ML estimates.

## Y2MgIn3Ga6 [I4mm]
ML-r2SCAN results
bulk over shear modulus: 3.16

## TiRh2Pd [P4/mmm]
ML-r2SCAN results
bulk over shear modulus: 1.92